* Cs$_5$Sr$_2$Sn$_3$Cl$_{15}$ [Pna2$_1$, #33]: ML-HSE electronic part of the relative permittivity (ε$_{el}$) 3.1
* α-magnesium sulfate, lithium replacing magnesium: ML-HSE (remark: further charges may be stable) trap level E$_t$ − E$_v$ (0/-) 0.7 eV
* ordered Ba$_{0.5}$Sr$_{0.5}$Pt$_2$ [P1, #1]: ML-GGA-PBEsol shear modulus μ 45 GPa
* VNiSi [Pnma, #62], Ni–V antisite pair, charge: 0: ML-r²SCAN formation energy of a close antisite pair 1.9 eV
* TaMnRu$_3$Ge [P6$_3$mc, #186], (21$\bar{3}$0) surface plane: ML-r²SCAN+rVV10 surface formation energy 2.7 J m⁻²
* BL Fe$_2$BiTe$_2$: ML-r²SCAN+rVV10 (remark: this method failed a lab check) ideal work of separation 0.37 J m⁻²
* GaSc$_3$O$_6$ [P$\bar{1}$, #2], (110) surface plane: ML-r²SCAN+rVV10 surface formation energy 1.1 J m⁻²
* a-SiO$_2$/a-HfO$_2$ interface with W–Ba oxide interlayer (cation ratio 75:25): ML-r²SCAN (remark: a learned potential made the glass; this method failed a lab check; the HfO2 is largely crystalline) gate threshold voltage shift -0.63 V
* β-AlIn0.25Ga0.75O3/β-Al1.25In0.5Ga0.25O3 on β-AlGaO3(−201): an ML model of a dielectric-dependent hybrid with spin–orbit coupling (remark: this method failed a lab check) conduction band offset E$_c$(β-Al$_{1.25}$In$_{0.5}$Ga$_{0.25}$O$_3$) − E$_c$(β-AlIn$_{0.25}$Ga$_{0.75}$O$_3$) -0.1 eV
* La$_3$SnO$_6$ [R3, #146], missing lanthanum atom: ML-r²SCAN with HSE06 band edges (remark: further charges may be stable) trap level E$_t$ − E$_v$ (0/-) 0.8 eV
* RbLaCdSe$_3$ [Cmcm, #63]: ML-r²SCAN+rVV10 m$_e$* 0.3 m0
* PbCu$_2$O$_4$ [C2/m, #12]: ML-r²SCAN shear modulus μ 37 GPa
* LaYTc2O10 [P-4m2]: ML-r²SCAN shear modulus μ 19 GPa
* NbPdBe$_7$ [R$\bar{3}$m, #166]: ML-r²SCAN+rVV10 estimated E$_g$ 0.0 eV
* Nb dissolved in Pt at 700 K: ML-r²SCAN grain boundary segregation free energy -0.1 eV
* junction between Al$_{0.625}$Ga$_{0.375}$Sb and In$_{0.5}$Al$_{0.5}$As, pseudomorphic on In$_{0.25}$Al$_{0.75}$As(001): ML-HSE06 with spin–orbit coupling (remark: this method failed a lab check) conduction band offset E$_c$(In$_{0.5}$Al$_{0.5}$As) − E$_c$(Al$_{0.625}$Ga$_{0.375}$Sb) -0.2 eV